| Crystal | Space group | System | Functional | Defect formation energy [eV] |
|---|---|---|---|---|
| Cs₂Zn₅SnSe₅S₄ | I4̄ | neutral Cs vacancy defect (v_Cs), Cs-rich | ML-r2SCAN+rVV10 | 3.9 |